Machine-learning estimates, not calculations

Q: What does ML-predicted HSE give for the (Sc_Al–Mn_Al) defect complex in w-AlN?
A: The binding energy (positive if they attract) (Mn_Al(+2) + Sc_Al(0) → Mn_Al–Sc_Al(+2)) is 0.04 eV.

Task: estimate the ML-estimated HSE result for the (Cu_i–Ge_Be) defect complex in bromellite (BeO).
Answer: binding energy (positive if they attract) (Ge_Be(+2) + Cu_i(+1) → Ge_Be–Cu_i(+3)) -1.45 eV

Q: What does estimated HSE give for Na on Si's site next to Ti on Si's site in Si2N2O (Cmc21)?
A: The binding energy (positive if they attract) (Fermi level at mid-gap) is 0.49 eV.

Q: What does ML-HSE give for the (Sn_In–Ba_Ga) defect complex in CuAu-I ordered In0.5Ga0.5As (an ordered alloy)?
A: The binding energy (positive if they attract) (Ba_Ga(-1) + Sn_In(+1) → Ba_Ga–Sn_In(0)) is 0.35 eV.

Task: estimate the ML-HSE result for a defect pair of the vanadium interstitial and boron on a lattice site in diamond cubic Si (Fd-3m).
Answer: binding energy (positive if they attract) (B_Si(-1) + vanadium_i(+2) → B_Si–vanadium_i(+1)) 0.96 eV

Q: What does ML-predicted HSE give for the (Na_Hf–In_Hf) defect complex in m-HfO2?
A: The binding energy (positive if they attract) (Fermi level at the conduction band's bottom) is -0.53 eV.

Q: What does ML-predicted HSE give for the (C_i–Zn_Ge) defect complex in diamond-cubic Ge (Fd-3m)?
A: The binding energy (positive if they attract) (Fermi level at the conduction band's bottom) is 0.42 eV.

Q: What does ML-predicted HSE give for the (V_N–Mg_B) defect complex in h-BN?
A: The binding energy (positive if they attract) (between neutral defects) is 6 eV.

Q: What does surrogate HSE give for the (Nb_Ga–Cu_Ga) defect complex in zinc-blende GaAs?
A: The binding energy (positive if they attract) (Cu_Ga(-2) + Nb_Ga(+1) → Cu_Ga–Nb_Ga(-1)) is 0.67 eV.

Task: estimate the estimated HSE result for the (H_i–C_Zr) defect complex in monoclinic ZrO2.
Answer: binding energy (positive if they attract) (C_Zr(+2) + H_i(+1) → C_Zr–H_i(+3)) 0.91 eV

Q: What does estimated HSE give for the (Ti_Zn–Mo_Zn) defect complex in sphalerite ZnSe?
A: The binding energy (positive if they attract) (Mo_Zn(0) + Ti_Zn(0) → Mo_Zn–Ti_Zn(0)) is 0.27 eV.

Q: What does estimated HSE give for the (O_S–Na_Zn) defect complex in zinc-blende ZnS (F-43m)?
A: The binding energy (positive if they attract) (Fermi level at mid-gap) is 0.79 eV.